Approximate values from a learned model for materials that may not exist (not calculations)

Task: estimate the ML-HSEsol result for TlKTeS (Cc, no. 9).
Answer: estimated band gap 1.58 eV

Task: estimate the ML-r2SCAN+rVV10 with HSE06 band edges result for the Nᵢ defect in WGa₂N₄ (Pna2₁, no. 33) (optimal growth conditions for forming the defect) (remark: further charges may be stable).
Answer: formation energy with Fermi level in mid gap 3.55 eV

Q: What does ML-r2SCAN meta-GGA give for ZrInSrN₃ (P1, no. 1)?
A: The shear modulus is 47.7 GPa.

Task: estimate the ML-r2SCAN meta-GGA result for dilute-limit Zn incorporation in rhenium (Pm3̄n, no. 223).
Answer: heat of solution from its element 0.55 eV

Q: What does ML-r2SCAN meta-GGA give for the calcium borophosphate(102̄) surface (P2₁/c, no. 14)?
A: The ionization energy is 6.95 eV.

Task: estimate the ML-r2SCAN, quasi-harmonic to first order result for Ca3Tb2Ni14B5 (I-4).
Answer: mean linear thermal expansion at 300 K by r2SCAN 11.0 10⁻⁶/K

Task: estimate the ML-r2SCAN meta-GGA result for Ca2Mn6Cu4P7Pd3Rh2 (Pma2).
Answer: plasma frequency 1.85 eV

Q: What does ML-r2SCAN+rVV10 with HSE06 band edges give for Cu(111) on SnO2-terminated BaSnO₃(001)?
A: The electron barrier is 0.03 eV.

Q: What does ML-r2SCAN+rVV10 with HSE06 band edges give for P6/mmm YB2(11-20) on Fm-3m CaO(100), fit 2 (remark: this method failed a lab check)?
A: The electron barrier is 1.57 eV.

Q: What does ML-r2SCAN+rVV10 give for Be(0001) on LiNbO₃(112̄0) (remark: this method failed a lab check)?
A: The work of separation is 1.15 J/m².

Q: What does ML-r2SCAN meta-GGA give for the V(Pt)⁰ defect in PtRh₅Zr₆ (Immm, no. 71) (Pt-rich limit)?
A: The formation energy is 2.53 eV.

Q: What does ML-r2SCAN+U and HSE06 give for CrHoTeO₆ (P3̄1c, no. 163)?
A: The static dielectric constant is 11.9.